# Machine-learning estimates for possibly hypothetical materials

| Formula | Symmetry | System | Method | Result |
|---|---|---|---|---|
| ZnNbO3F | C2/m, No. 12 | - | ML-r²SCAN | hole mass 5 m_e |
| Er2Ti6SiPd5 | P-1, No. 2 | (010) surface | ML-r²SCAN | surface energy 1.7 J/m2 |